# Properties predicted by machine learning

Pt(001) on a Li2O(111) substrate by ML-r2SCAN+rVV10 with HSE06 band edges → n-type Schottky barrier 4.66 eV
FeMn4Ga3 (P-6m2) by ML-r2SCAN → bulk modulus B 97 GPa
NaRhS2 (R3m) by ML-LDA → bulk modulus B 82 GPa
orthorhombic Cu2SnTe3(121)/zinc-blende ZnTe(110) by ML-r2SCAN+rVV10 with HSE06 band edges (remark: this method failed a lab check) → n-type Schottky barrier 1.37 eV
Mn2Ni3Ge4 (Cmce) by ML-r2SCAN → ΔEf -0.19 eV per atom
NNbZn4 (C2/m) by ML-r2SCAN → shear modulus μ 60 GPa
Ti (P63/mmc), dilute Co solute by ML-r2SCAN → heat of solution ΔH_sol from the pure element 0.61 eV
Co2Si–SiGe(110) interface by ML-r2SCAN with HSE06 band edges (remark: this method failed a lab check) → n-type Schottky barrier 0.66 eV
CaRhIn4 (Pmma), Ca migration by the vacancy mechanism, path: the easiest by ML-r2SCAN on a learned potential's paths → migration barrier Em 1.85 eV
Li3SmI6 (C2/m) by ML-HSE06 (remark: 4f levels left out) → predicted band-gap energy 3.87 eV
film of rhombohedral Sr3P2O8(0001) on SiC(110) [F-43m] by ML-r2SCAN+rVV10 with HSE06 band edges → barrier height for holes going from the film to the substrate -1.50 eV
(011)-oriented YAuS2 surface (Pnma), from the bulk band edges by ML-HSE06 → E_vac − E_VBM 6.39 eV
Ag3Ga3Te4Se2 (Cc) by ML-r2SCAN+rVV10 → me* 0.097 m₀
BeAu2SiS4 (I222, orthorhombic), Dy-on-Au substitution, Δμ at the growth limit of lowest defect ΔH_f by ML-r2SCAN+rVV10 with HSE06 band edges (remark: further charges may be stable) → defect formation energy E^f for a mid-gap Fermi level 3.43 eV
BaIrZn2Al (P4/mmm) by ML-r2SCAN → shear modulus μ 36.8 GPa
Ti3Ca on amorphous Al2O3 by ML-r2SCAN (remark: a learned potential made the glass) → work of separation W_sep without relaxation 2.90 J/m^2